Estimated by a model fitted to DFT

We ran ML-DFT-HSE06 on Si_Hf-W_Hf in polar orthorhombic hafnia (Pca21) and found that its E_bind for (Si_Hf-W_Hf)′′′′′′′′ formed from Si_Hf′′ + W_Hf′′′′′′ (positive means attraction) is -0.93 eV.